# Values estimated by a neural network for possibly hypothetical materials (not simulated directly)

* amorphous Si0.94Hf0.06O2: ML-r2SCAN+rVV10 (remark: a learned potential made the glass) mean coordination of the cations 4.1